Estimates, from a fitted model

Each compound, then its ML-estimated bulk modulus [GPa]
Fe4EuAgAs4: 75
In3Se5: 30
AlSm2Sb2: 64
Al0.8Co6.32W0.8448Ti0.0352: 210
AlNbZrN: 170
LaW6S8: 100
Mn3La2Ba6O15: 90
Al0.97Sc0.03N: 200
Fe3Nd2K3O9: 110
Pd3TmSe4 (Pm-3n, cubic): 100
KOI (P21/c, monoclinic): 16
Ta2Ca4O9: 130
CoN2: 230
NiNb3In2Sb3O16: 110
Cu3O: 110
As0.9P0.1: 38